Estimated by a model fitted to DFT

- monoclinic HfO2, Si atom occupying an O site next to Ta substituting for Hf: ML-estimated HSE06 binding energy (positive if they attract) (Fermi level at mid-gap) 0.64 eV
- SiC (space group P63mc), Co migration by the vacancy mechanism, 4H, on Si's site, paired with a vacancy of Si, charge +1: ML-predicted r2SCAN long-range migration barrier 5.12 eV